Machine-learning estimates, not calculations

## cuprite Cu2O, Na_Cu substitutional defect adjacent to one Cr atom in an interstitial position
ML-predicted HSE06 results
remark: shallow levels aren't counted
transition level above valence band (+2/+1): 0.74 eV

## wurtzite AlN, As substituting for N next to Fe substituting for Al
surrogate HSE06 results
remark: shallow levels aren't counted
thermodynamic +3/+2 level above the valence band: 0.41 eV

## antiferrodistortive SrTiO3, Si on Ti's site next to W on Sr's site
ML-HSE06 results
remark: shallow levels aren't counted
(+1/0) level measured from the valence band maximum: 3.31 eV

## β-Ga2O3, Mg-on-Ga substitution paired with the Fe_i defect at nearest-neighbour distance
ML-predicted HSE06 results
remark: shallow levels aren't counted
ε(+2/+1) above the valence band maximum: 0.25 eV

## monoclinic ZrO2, complex of a beryllium atom at an interstitial site and interstitial sodium
ML-HSE06 results
remark: shallow levels aren't counted
transition level above valence band (+1/-1): 4.86 eV

## beta-Si3N4, Zn-on-Si substitution and Zr substituting for Si on neighbouring sites
ML-HSE06 results
remark: shallow levels aren't counted
transition level above valence band (0/-1): 0.82 eV

## polar orthorhombic HfO2, complex of an oxygen vacancy and an iron atom at an interstitial site
ML-predicted HSE06 results
remark: shallow levels aren't counted
transition level above valence band (+2/+1): 3.9 eV

## B4 ZnO, nearest-neighbour pair of a single Se atom replacing O and a single Be atom replacing Zn
estimated HSE06 results
remark: shallow levels aren't counted
(+3/+2) level measured from the valence band maximum: 0.1 eV

## rhombohedral LaAlO3 (R-3c), Nb on La's site next to Zr on Al's site
ML-HSE06 results
remark: shallow levels aren't counted
location of ε(+3/+2) above the valence band edge: 2.94 eV

## HfZrO4 (Pc), Ge on Zr's site next to a vacancy of O, an ordered alloy
ML-estimated HSE06 results
remark: shallow levels aren't counted
0/-1 ionization level above the VBM: 4.41 eV

## alpha-Al2O3 (R-3c), nearest-neighbour configuration of the Na_i defect and one Br atom in place of a host O atom
ML-predicted HSE06 results
remark: shallow levels aren't counted
transition level above valence band (0/-2): 7.93 eV

## zinc-blende ZnS, substitutional Ta on the Zn site as a nearest neighbour of one Si atom in place of a host Zn atom
estimated HSE06 results
remark: shallow levels aren't counted
thermodynamic charge transition level (+1/0) from the valence band: 2.82 eV

## c-Si, vacancy of Si next to interstitial Co
estimated HSE06 results
remark: shallow levels aren't counted
transition level above valence band (+1/0): 0.13 eV

## 4H-SiC, Be on C's site next to Ge on Si's site
ML-estimated HSE06 results
remark: shallow levels aren't counted
ε(-1/-2) − E_V: 1.66 eV

## CuAu-I ordered InGaAs2 (P-4m2), complex of Ge on the Ga site and P on the Ga site, an ordered alloy
estimated HSE06 results
remark: shallow levels aren't counted
+2/+1 level relative to the VBM: 0.24 eV

## hexagonal La2O3, nearest-neighbor pair of K on the La site and B in place of one La atom
ML-estimated HSE06 results
remark: shallow levels aren't counted
ε(0/-2) referenced to the valence band edge: 1.39 eV

## quartz-type GeO2, Sc on Ge's site next to interstitial Cr
estimated HSE06 results
remark: shallow levels aren't counted
transition level above valence band (+1/0): 3.98 eV

## hexagonal BN, first-neighbour pair formed by the In-on-B substitution and Be on the B sublattice
surrogate HSE06 results
remark: shallow levels aren't counted
transition level above valence band (+1/0): 0.43 eV

## cubic CaF2, nearest-neighbour pair of Zn on the Ca sublattice and Hf on the Ca sublattice
ML-HSE06 results
remark: shallow levels aren't counted
+3/+2 level, VBM-referenced: 0.5 eV

## wurtzite GaN, complex of Hf substituting for Ga and a Ga vacancy
ML-predicted HSE06 results
remark: shallow levels aren't counted
transition level above valence band (+1/0): 0.79 eV

## rock-salt MgO, Cu at a site normally held by Mg adjacent to a single Te atom replacing O
ML-predicted HSE06 results
remark: shallow levels aren't counted
location of ε(+4/+3) above the valence band edge: 0.17 eV

## zinc-blende GaSb, interstitial Cr next to interstitial K
ML-estimated HSE06 results
remark: shallow levels aren't counted
location of ε(+2/+1) above the valence band edge: 0.18 eV

## cubic Sc2O3, B_Sc-Mn_Sc pair
ML-predicted HSE06 results
remark: shallow levels aren't counted
-1/-2 thermodynamic level (from VBM): 4.45 eV

## sinoite (Si2N2O), B on Si's site next to F on N's site
ML-estimated HSE06 results
remark: shallow levels aren't counted
-1/-3 charge-state transition energy above the VBM: 6.44 eV